Machine-learning estimates, not calculations

With ML-estimated r2SCAN+rVV10, we obtain for barium hydride iodide (001)/magnesium tungstate (010) an ideal work of separation of 0.36 J m⁻².